Estimated by a model fitted to DFT

monoclinic HfO2, one K atom in an interstitial position with the Li_i defect as its nearest neighbour by ML-HSE06 => binding energy associated with K_i(+1) + Li_i(+1) → K_i–Li_i(+2) -0.08 eV
ZrSiO4 in I41/amd, chlorine migration by the vacancy mechanism, zircon-type, on O's site, paired with a vacancy of O, charge +1 by surrogate HSE06 => migration barrier 4.28 eV